Within ML-r2SCAN, a (010) slab of Mg₃Nb₂O₈ (C2/c) is found to have an ionisation energy of 7.06 eV. Within ML-r2SCAN, a (001) slab of Rb₄H₂S (I4₁/amd) is found to have an ionisation energy of 3.47 eV. Within ML-r2SCAN, a (11-2) slab of BaTe₃O₈ (C2/c) is found to have an ionisation energy of 6.40 eV. Within ML-r2SCAN, a (101) slab of NdSbF₈ (Pnma) (remark: 4f levels left out) is found to have an ionisation energy of 10.01 eV. The (001) surface of GdAsO3 (Pnma) was studied in ML-r2SCAN, where its ionisation energy equals 5.74 eV. The (001) surface of K3ReO5 (P-1) was studied in ML-r2SCAN, where its ionisation energy equals 4.31 eV. Within ML-r2SCAN, a (112) slab of Cs₂ZnPdI₅ (P4/mmm) is found to have an ionisation energy of 5.13 eV. Within ML-r2SCAN+rVV10, a (102) slab of BaMgSn₂Se₆ (P2₁2₁2₁) is found to have an ionisation energy of 5.47 eV. Within ML-r2SCAN, a (101) slab of AgV₂O₄F (Pmmn) is found to have an ionisation energy of 5.21 eV. Within ML-r2SCAN, the (100) surface of MgGa2SnN4 (P-421c) is found to have an ionisation energy of 5.22 eV. A (100) slab of MgBAlSe₄ (I-4) was studied in ML-r2SCAN, where its ionisation energy equals 6.05 eV. Within ML-r2SCAN, the (010) surface of NaPbSc5O10 (P21/c) is found to have an ionisation energy of 6.24 eV. Within ML-r2SCAN+rVV10, a (010) slab of SrInI₃ (Cmcm) is found to have an ionisation energy of 5.69 eV. A (211) slab of cubic Gd₂Ge₂O₇ was studied in ML-r2SCAN, where its ionisation energy equals 5.59 eV. A (201) slab of MnNb₂O₆ (C2/m) was studied in ML-r2SCAN+U, where its ionisation energy equals 6.38 eV. Within ML-r2SCAN, a (110) slab of C₂H₁₀GaN (C2/c) is found to have an ionisation energy of 6.67 eV. Within ML-r2SCAN+U+rVV10, the (111) surface of Cs2LaPuO6 (Fm-3m) is found to have an ionisation energy of 4.05 eV. A (0001) slab of CaBeSiO₄ (R-3) was studied in ML-r2SCAN, where its ionisation energy equals 4.95 eV. A (101) slab of ordered BeSnAs₁.₅P₀.₅ (C2) was studied in ML-r2SCAN+rVV10, where its ionisation energy equals 5.27 eV. The (101) surface of Ba3AlSb3 (Cmce) was studied in ML-r2SCAN+rVV10, where its ionisation energy equals 3.23 eV. Within ML-r2SCAN+rVV10, a (001) slab of orthorhombic HoMnO₃ (remark: 4f levels left out) is found to have an ionisation energy of 4.76 eV. Within ML-r2SCAN, the (110) surface of YHf3Sc2Ti6N15 (C2/m) is found to have an ionisation energy of 4.61 eV. A (110) slab of CuGaTe₂ (I-42d) was studied in ML-r2SCAN, where its ionisation energy equals 4.88 eV. A (110) slab of Ca₂V₂O₇ (C2/m) was studied in ML-r2SCAN+U, where its ionisation energy equals 7.03 eV. Within ML-r2SCAN, a (110) slab of La₃AlSe₆ (Cmc2₁) is found to have an ionisation energy of 5.07 eV. Within ML-r2SCAN, a (102) slab of Cs₂NaSrLiBeF₈ (P4mm) is found to have an ionisation energy of 6.76 eV. Within ML-r2SCAN+rVV10, the (0001) surface of DyHI2 (P63/mmc) (remark: 4f levels left out) is found to have an ionisation energy of 6.27 eV. A (112) slab of Y₂ZnSnO₆ (P2₁/c) was studied in ML-r2SCAN, where its ionisation energy equals 6.36 eV. A (010) slab of SrMoO₄ (C2/c) was studied in ML-r2SCAN, where its ionisation energy equals 7.35 eV. The (11-20) surface of K3SbTeSe3 (R3m) was studied in ML-r2SCAN+rVV10, where its ionisation energy equals 3.95 eV. A (001) slab of Si₂S₃ (C2) was studied in ML-r2SCAN, where its ionisation energy equals 6.25 eV. A (102) slab of Tl₄OSe (P2₁/m) was studied in ML-r2SCAN+rVV10, where its ionisation energy equals 4.25 eV.